Surrogate-model predictions

ML-predicted HSE06 gives the C_Si-Cl_C pair in 3C-SiC a pair binding energy at total charge +3 of 1.36 eV. surrogate HSE06 predicts that the 1NN complex of a single Li interstitial with one P atom in place of a host O atom in HfO2 in Pca21 (remark: shallow levels aren't counted) has a E_C − ε(+6/+4) of 4.23 eV.